Estimated by a model fitted to DFT

ML-r2SCAN gives diffusing Ge interstitials in the +2 charge state in LaAlO3 (rhombohedral) a long-range migration barrier of 1.59 eV.
ML-estimated HSE06 gives La on Hf's site next to Se on O's site in HfZrO4 (Pc) (an ordered alloy) a binding energy associated with La_Hf(-1) + Se_O(0) → La_Hf–Se_O(-1) of 0.23 eV.
ML-r2SCAN gives molybdenum migration by the interstitial mechanism in Si2N2O (Cmc21) (orthorhombic, charge +1) a migration enthalpy of 0.55 eV.
ML-predicted HSE06 predicts that Si occupying one Ga site next to Zr occupying one Ga site in InGaZnO4 (P2/m) (an ordered alloy) has a binding energy of the complex formed via Si_Ga(+1) + Zr_Ga(+1) → Si_Ga–Zr_Ga(+2) of -0.13 eV.
ML-estimated HSE06 gives Nb occupying one Zr site immediately neighbouring one Co atom in an interstitial position in baddeleyite (ZrO2) (remark: shallow levels aren't counted) a transition level above valence band (+3/+2) of 2.41 eV.
surrogate r2SCAN predicts that B interstitial in the 0 charge state in zinc-blende ZnTe has a migration barrier of 0.67 eV.
ML-predicted HSE06 predicts that the 1NN complex of the H interstitial with substitutional Re on the Hf site in monoclinic HfO2 (remark: shallow levels aren't counted) has a thermodynamic charge transition level (-2/-3) from the valence band of 5.53 eV.
surrogate HSE06 predicts that migration of interstitial scandium in TiO2 (P42/mnm) (rutile, charge +3) has a migration barrier of 1.03 eV.
estimated HSE06 predicts that Ti on B's site next to interstitial Cu in cubic BN has a binding energy for E_F pinned at the valence band's top of -0.98 eV.
ML-r2SCAN predicts that F on interstitial sites in Ir (fcc) has a migration barrier of 1.35 eV.
surrogate HSE06 predicts that a single Zn atom replacing Al paired with the Si_Al substitutional defect at nearest-neighbour distance in w-AlN (remark: shallow levels aren't counted) has a E_C − ε(+1/0) of 5.19 eV.
ML-estimated r2SCAN predicts that Ca_Cd with a neighbouring V_Cd, q = -2 in CdTe (F-43m) (zinc-blende) has a migration energy of 1.32 eV.
ML-HSE06 gives the O_Sb-O_Sb pair in zinc-blende GaSb (remark: shallow levels aren't counted) a transition level above valence band (0/-2) of 0.76 eV.
ML-predicted HSE06 gives a Cu_i interstitial beside Na replacing a Hf atom in hafnon (HfSiO4) (remark: shallow levels aren't counted) a ε(-2/-4) − E_V of 6.99 eV.
surrogate HSE06 predicts that a nearest-neighbor pair of a La atom occupying a Ge site and Cu substituting for Ge in rutile GeO2 (P42/mnm) has a binding energy in the neutral charge state of 1.41 eV.
surrogate r2SCAN predicts that the Ta_Si–V_Si complex [+3] in 3C-SiC has a hopping barrier for long-range diffusion of 5.71 eV.